Output of a DFT surrogate for possibly hypothetical materials (not simulated directly).

| Compound | Theory | Density [g/cm^3] |
|---|---|---|
| amorphous Pd53Al25Mg22 oxynitride with 34% N | an ML model of a learned potential | 4.04 |
| amorphous (La₂O₃)₀.₂₉₉(SiO₂)₀.₅₅₈(TiO₂)₀.₁₄₃ | an ML model of a learned potential | 4.52 |
| amorphous (SiO₂)₀.₈₄(MgO)₀.₁₆ | an ML model of a learned potential | 2.27 |
| amorphous Si11Ge7Se66S16 | an ML model of a learned potential | 3.37 |
| amorphous Si₂₆Sb₇Te₂₉S₃₈ (at.%) | an ML model of a learned potential | 3.10 |
| amorphous Ti₀.₅₇Si₀.₂₈Y₀.₁₅O₁.₄N₀.₃₅ | an ML model of a learned potential | 4.04 |
| amorphous As41Si6Ge8S45 | an ML model of a learned potential | 3.11 |
| amorphous Si₀.₅₃Ta₀.₄₃Ti₀.₀₄O₁.₈₉₉N₀.₂₁₁ | an ML model of a learned potential | 4.44 |
| amorphous (Sc₂O₃)₀.₃₁₉(SiO₂)₀.₅₈₂(Al₂O₃)₀.₀₉₉ | an ML model of a learned potential | 2.99 |
| amorphous Ge₂₄Si₁₇Sb₉Se₇S₄₃ (at.%) | an ML model of a learned potential | 3.02 |
| amorphous Sr₀.₅Si₀.₅O₁.₁₈₆N₀.₂₀₉ | an ML model of a learned potential | 3.65 |
| amorphous (MgO)₀.₆₅(Al₂O₃)₀.₂₄₂(SiO₂)₀.₀₇₆(Sc₂O₃)₀.₀₃₂ | an ML model of a learned potential | 2.92 |
| amorphous Ge₃₂As₇S₆₁ (at.%) | an ML model of a learned potential | 2.86 |
| amorphous Ti36Sb34La30 oxide | an ML model of a learned potential | 5.09 |
| amorphous Ge₁₄As₁₆Te₆Se₆₄ (at.%) | an ML model of a learned potential | 4.17 |
| amorphous Si37Te47Se16 | an ML model of a learned potential | 3.87 |
| amorphous (Al₂O₃)₀.₂₃₂(Y₂O₃)₀.₁₇₆(SrO)₀.₃₁(SiO₂)₀.₂₈₂ | an ML model of a learned potential | 3.79 |
| amorphous Si39Ta30Y21Al10 oxide | an ML model of a learned potential | 4.62 |
| amorphous silicon titanium oxide (Ti/(Si+Ti) = 0.36) | an ML model of a learned potential | 2.65 |
| amorphous (La₂O₃)₀.₃₉₈(SiO₂)₀.₄₉₆(Al₂O₃)₀.₁₀₅ | an ML model of a learned potential | 4.78 |
| amorphous Ge₆As₁₆Sb₁₃Te₁₄Se₅₁ (at.%) | an ML model of a learned potential | 4.73 |
| amorphous (SiO₂)₀.₆₁₁(Ta₂O₅)₀.₂₉₂(Sc₂O₃)₀.₀₉₇ | an ML model of a learned potential | 4.52 |
| amorphous (Al₂O₃)₀.₂₈₂(SiO₂)₀.₄₇₄(MgO)₀.₂₄₄ | an ML model of a learned potential | 2.61 |
| amorphous Al₀.₅₇Si₀.₃₈Ti₀.₀₅O₁.₁₀₃N₀.₄₀₈ | an ML model of a learned potential | 2.84 |
| amorphous Si₀.₇₃Ta₀.₂La₀.₀₇O₁.₁₈₈N₀.₅₈₅ | an ML model of a learned potential | 4.05 |
| amorphous Ti₀.₄₄Si₀.₃₅Al₀.₁₈Mg₀.₀₃O₁.₅₆₁N₀.₂₁₃ | an ML model of a learned potential | 3.23 |
| amorphous Ge₄₁As₉Te₅₀ (at.%) | an ML model of a learned potential | 5.32 |
| amorphous (La₂O₃)₀.₃₄₆(SiO₂)₀.₄₆₂(Ta₂O₅)₀.₁₉₂ | an ML model of a learned potential | 5.71 |
| amorphous Sb89Al11 oxynitride with 6% N | an ML model of a learned potential | 4.65 |
| amorphous Ge39Sb28Te33 | an ML model of a learned potential | 5.60 |
| a-La-Si-Ti-O-N (cation ratio La:Si:Ti = 58:34:8, N/(N+O) = 0.33) | an ML model of a learned potential | 5.18 |
| amorphous As80Al15La5 oxide | an ML model of a learned potential | 3.56 |